Estimates, from a fitted model

# ML-estimated band gap E_g [electron volts]; ML-estimated formation enthalpy [eV/atom]; ML-estimated volume per atom [Å³]; ML-estimated rigidity modulus [GPa]
Cs3YAs2: 1.30 -0.85 41 7.4
Cu₃TaO₂S₂: 2.52 -1.17 16.7 26.7
Ca₂Sr₃Ta₄O₁₅: 4.22 -3.31 13.4 73
LiAgIn₂Ge₀.₉Si₀.₁S₆: 2.67 -0.72 23 17.1
Rb₀.₂Ag₀.₈I: 2.77 -0.60 36 5.1
BeGeP₂: 1.83 -0.36 17.4 67
MgSi₀.₁Ge₀.₉N₂: 4.21 -0.83 11.6 93
MnS₀.₆Se₀.₄: 2.75 -0.93 21 20.4